Output of a DFT surrogate for possibly hypothetical materials (not calculations)

Crystal & Space group & Theory & Vibrational Helmholtz energy A_vib at 50 K [meV per atom] \\
\hline
Ba12Sr3Zn48Au4 & Immm & ML-r2SCAN & 18.4 \\
ZnGa15 & P-6m2 & ML-r2SCAN & 19.7 \\
Sr5Te6 & P-3m1 & ML-r2SCAN+rVV10 & 15.8 \\
TePd2SeO8 & P3m1 & ML-r2SCAN+U & 70.5 \\